crystal, theory, density [g cm⁻³]
glassy As0.16Sb0.09Te0.75, an ML model of a learned potential, 5.80
glassy As0.3Sb0.03Se0.67, an ML model of a learned potential, 4.31
"glassy silicon titanium aluminum oxynitride (Ti/(Si+Ti+Al) = 0.36, Al/(Si+Ti+Al) = 0.24, N/(N+O) = 0.4)", an ML model of a learned potential, 3.32
glassy Si0.54Ti0.38Mg0.08O1.92, an ML model of a learned potential, 2.83